Lu$_3$Ca on a HfO$_2$ substrate by ML-r2SCAN (remark: a learned potential made the glass) => unrelaxed interfacial separation energy per unit area 3.67 J m⁻²
SiPCl (P3m1, no. 156) by ML-r2SCAN+rVV10 => ΔE$_f$ -0.67 eV atom⁻¹
silicon lanthanum magnesium oxynitride glass (La/(Si+La+Mg) = 0.18, Mg/(Si+La+Mg) = 0.09, N/(N+O) = 0.34) by an ML model of a learned potential => mass per unit volume 3.51 g/cm³
Cu2FeSnS4 (I-42m), Li on Fe's site by ML-r2SCAN with HSE06 band edges (remark: further charges may be stable) => (0/-) defect level above the top of the valence band 0.13 eV